Machine-learning estimates, not calculations

Calculations on SrNbO3(010) on a ScPt3(100) substrate with ML-r²SCAN+rVV10 yield a work of interfacial separation of 3.2 J m⁻². Calculations on CuAu3(111) on a hexagonal La(0001) substrate with ML-r²SCAN+rVV10 yield a work of interfacial separation of 3 J m⁻². With ML-r²SCAN+rVV10, we obtain for Rb2HgO2(001) on a LiBr(100) substrate a work of interfacial separation of 0.2 J m⁻². Calculations on Ir(001) on CoSi2(111) (fluorite structure) with ML-r²SCAN+rVV10 (remark: this method has passed no lab check, and failed one on pairs that react) yield a work of separation (WoS) of 4.9 J m⁻². With ML-r²SCAN+rVV10, we obtain for R-3 CaSnO3(0001) on P63/mmc WS2(0001) a work of interfacial separation of 0.5 J m⁻². With ML-r²SCAN+rVV10, we obtain for La10Si8O3(10-10) on a Xe(110) substrate (remark: this method failed a lab check: work of separation) a work of interfacial separation of 0.2 J m⁻². Calculations on HfIr3(111) on an AgScO2(0001) substrate with ML-r²SCAN+rVV10 (remark: this method failed a lab check: work of separation) yield a work of interfacial separation of 2.1 J m⁻². Calculations on Pnma Pt2Ge3(201) on Im-3m Li(100) with ML-r²SCAN+rVV10 yield a work of interfacial separation of 2.2 J m⁻².